These calculated values have been blurred a little, so none is exact

Q: What does approximate HSE give for an interstitial hydrogen atom adjacent to an oxygen-site vacancy in theta-Al2O3?
A: The binding energy E_b (energy released on pairing) for Fermi energy at the conduction band edge is -0.41 eV.

Q: What does approximate r²SCAN give for C migration by the interstitial mechanism in Sc2O3 in Ia-3 (bixbyite, charge -2)?
A: The 3D migration energy barrier E_m is 1.89 eV.

Q: What does approximate HSE give for an interstitial hydrogen atom adjacent to scandium incorporated on the hafnium sublattice in o-HfO2 in No. 29?
A: The binding energy E_b (energy released on pairing) for Sc_Hf′ + H_i^• ⇌ (Sc_Hf–H_i)^× is 0.5 eV.

Q: What does approximate HSE give for phosphorus incorporated on the carbon sublattice adjacent to beryllium incorporated on the silicon sublattice in 4H-SiC in No. 186?
A: The binding energy E_b (energy released on pairing) for Fermi energy at mid-gap is 1.67 eV.